# Learned estimates of DFT results for real and hypothetical materials (not first-principles results)

InAl3Bi4 (P-43m) was studied in ML-r2SCAN meta-GGA, where its plasma energy ħω_p equals 1.48 eV.

Al₄FeRe₅SiW (I4/mmm) was studied in ML-r2SCAN meta-GGA, where its plasma energy ħω_p equals 3.71 eV.

Ag₂AsSe₅ (P1) was studied in ML-r²SCAN+rVV10, where its plasma energy ħω_p equals 2.03 eV.

Y₄ScAl₄ZnRh₃ (P4/mmm) was studied in ML-r2SCAN meta-GGA, where its plasma energy ħω_p equals 3.44 eV.